# Values estimated by a neural network for materials that may not exist (not calculations)

When Sc5Te2Se3O3 (space group P4/nmm) is calculated with ML-r2SCAN+rVV10, the predicted E_gap is 0.00 eV.

We ran ML-r²SCAN on FrHg2F5 (space group Cmcm) and found that its hole effective mass mh* is 2.08 mₑ.

When Fe2AsWO7 (space group Pmn2_1) is calculated with ML-r2SCAN+U and HSE06, the static dielectric constant ε0 is 13.4.

We ran ML-r²SCAN on the (001) surface of AuPdF6 (space group P-1) (from the bulk band edges) and found that its VBM depth below vacuum is 8.47 eV.

We ran ML-HSE on NiSiO (space group P-42m) and found that its predicted E_gap is 0.00 eV.

When TiAl(101)/polar orthorhombic hafnia-type HfO2(110) is calculated with ML-r2SCAN+rVV10 with HSE06 band edges, the n-type barrier height is 1.84 eV.

When CaBe2Ge2-type LaPt2Ge2 is calculated with ML-r²SCAN, the unscreened plasma frequency is 4.51 eV.

We ran ML-r²SCAN on Sr2LuZnCu5Sn4Pd3 (space group Pmm2) and found that its heat of formation is -0.46 eV per atom.

When glassy Ge0.2Si0.27Te0.53 is calculated with ML-r2SCAN+D3 (remark: a learned potential made the glass), the predicted bandgap energy with band tails omitted is 1.18 eV.

When Mn15V5MoPd3 (space group R-3c) is calculated with ML-r²SCAN, the G is 68 GPa.

When BaLu2O4 (space group Cmcm) is calculated with ML-r²SCAN (remark: without LO-TO splitting), the highest-frequency Γ mode without LO–TO splitting is 595 cm⁻¹.

We ran ML-r2SCAN+U on a (010) slab of Cr2Sb2O11 (space group P-1) and found that its surface formation energy is 0.37 J m⁻².